Surrogate-model predictions

* sinoite (N<sub>2</sub>OSi<sub>2</sub>), Fe<sub>i</sub>–As<sub>N</sub> complex: ML-HSE06 association energy (As<sub>N</sub><sup>0</sup> + Fe<sub>i</sub><sup>-2</sup> → (As<sub>N</sub>–Fe<sub>i</sub>)<sup>-2</sup>, positive if bound) 1.14 eV
* 2H-WS2 in P63/mmc, Mg on W's site next to a vacancy of S: ML-predicted HSE06 (remark: shallow levels aren't counted) (-1/-2) charge transition level above the VBM 0.99 eV
* corundum (Al<sub>2</sub>O<sub>3</sub>), La<sub>Al</sub>–Ga<sub>Al</sub> complex: estimated HSE06 association energy (neutral pair from neutral constituents, positive if bound) 0.1 eV
* diamond cubic Si in Fd-3m, Ge on Si's site next to Pd on Si's site: ML-estimated HSE06 association energy (Ge<sub>Si</sub><sup>0</sup> + Pd<sub>Si</sub><sup>-1</sup> → (Ge<sub>Si</sub>–Pd<sub>Si</sub>)<sup>-1</sup>, positive if bound) 0.01 eV
* hexagonal BN, V<sub>N</sub>–Ca<sub>B</sub> complex: estimated HSE06 association energy (Ca<sub>B</sub><sup>+1</sup> + V<sub>N</sub><sup>+1</sup> → (Ca<sub>B</sub>–V<sub>N</sub>)<sup>+2</sup>, positive if bound) 2.93 eV
* hexagonal GaN, S<sub>N</sub>–Mn<sub>Ga</sub> complex: ML-HSE06 association energy (neutral pair from neutral constituents, positive if bound) 2.45 eV
* CuAu-type In<sub>0.5</sub>Ga<sub>0.5</sub>As, Zn<sub>In</sub>–Be<sub>Ga</sub> complex, an ordered alloy: ML-HSE06 association energy (p-type limit, E<sub>F</sub> = E<sub>v</sub>, positive if bound) -0.33 eV
* bixbyite In<sub>2</sub>O<sub>3</sub> in Ia-3, no. 206, Na<sub>In</sub>–F<sub>O</sub> complex: estimated HSE06 association energy (neutral pair from neutral constituents, positive if bound) 2.88 eV
* wurtzite OZn, Ni<sub>i</sub>–Al<sub>Zn</sub> complex: ML-predicted HSE06 association energy (p-type limit, E<sub>F</sub> = E<sub>v</sub>, positive if bound) -1.28 eV
* hexagonal La2O3 in P-3m1, Be on La's site next to a vacancy of La: ML-predicted HSE06 (remark: shallow levels aren't counted) (0/-1) charge transition level below the CBM 4.05 eV
* HfO2 in Pca21, B on Hf's site next to Se on O's site: estimated HSE06 association energy (B<sub>Hf</sub><sup>-1</sup> + Se<sub>O</sub><sup>+2</sup> → (B<sub>Hf</sub>–Se<sub>O</sub>)<sup>+1</sup>, positive if bound) 2.95 eV
* ordered Hf<sub>0.5</sub>Zr<sub>0.5</sub>O<sub>2</sub> in Pc, no. 7, V<sub>Zr</sub>–Fe<sub>Zr</sub> complex, an ordered alloy: ML-HSE06 (remark: shallow levels aren't counted) (-3/-5) charge transition level above the VBM 2.16 eV
* MgO in Fm-3m, no. 225, Fe<sub>Mg</sub>–F<sub>O</sub> complex: ML-predicted HSE06 (remark: shallow levels aren't counted) (+1/0) charge transition level above the VBM 5.31 eV
* cuprite Cu<sub>2</sub>O in Pn-3m, no. 224, Si<sub>i</sub> diffusion, 2+ charge state: ML-predicted r2SCAN migration barrier 0.78 eV
* zinc-blende GaAs in F-43m, As on Ga's site next to F on As's site: estimated HSE06 (remark: shallow levels aren't counted) (+2/0) charge transition level above the VBM 0.54 eV
* antiferrodistortive O<sub>3</sub>SrTi, Fe<sub>i</sub>–Mg<sub>Sr</sub> complex: ML-estimated HSE06 (remark: shallow levels aren't counted) (+2/+1) charge transition level above the VBM 1.72 eV
* rhombohedral LiO<sub>3</sub>Ta in R3c, no. 161, Ca<sub>i</sub> diffusion, 2+ charge state: ML-HSE06 migration barrier 2.02 eV
* SiC in F-43m, W migration by the interstitial mechanism, 3C, charge +3: ML-estimated r2SCAN migration barrier 2.2 eV
* baddeleyite (O<sub>2</sub>Zr), Sr<sub>Zr</sub>–Cd<sub>Zr</sub> complex: ML-HSE06 (remark: shallow levels aren't counted) (0/-1) charge transition level below the CBM 4.15 eV
* zircon-type HfO<sub>4</sub>Si in I4<sub>1</sub>/amd, no. 141, Ag<sub>i</sub> diffusion, 2+ charge state: surrogate r2SCAN migration barrier 0.29 eV
* zinc-blende Si<sub>0.5</sub>Ge<sub>0.5</sub>, Sn<sub>Ge</sub>–Ni<sub>Ge</sub> complex, an ordered alloy: ML-predicted HSE06 association energy (Ni<sub>Ge</sub><sup>0</sup> + Sn<sub>Ge</sub><sup>0</sup> → (Ni<sub>Ge</sub>–Sn<sub>Ge</sub>)<sup>0</sup>, positive if bound) 0.15 eV
* wurtzite BeO in P6<sub>3</sub>mc, no. 186, vanadium interstitial adjacent to the Cu interstitial: ML-HSE06 association energy (p-type limit, E<sub>F</sub> = E<sub>v</sub>, positive if bound) -2.66 eV
* α-quartz O<sub>2</sub>Si, K<sub>i</sub>–P<sub>Si</sub> complex: ML-predicted HSE06 association energy (P<sub>Si</sub><sup>-1</sup> + K<sub>i</sub><sup>-1</sup> → (P<sub>Si</sub>–K<sub>i</sub>)<sup>-2</sup>, positive if bound) 0.51 eV
* GeO2 in P3121, I migration by the vacancy mechanism, α-quartz, on O's site, paired with a vacancy of O, charge +1: ML-predicted HSE06 migration barrier 3.78 eV